At the ML-HSE06, on the structure from r²SCAN+U, of the electrons alone, at long wavelengths level, SrNi2(AsO4)2 (R-3) shows a birefringence Δn of 0.028.
At the ML-DFT-r2SCAN level, CoPt₂Be (#139) shows a maximum magnetic moment on an individual atom of 2.15 Bohr magnetons.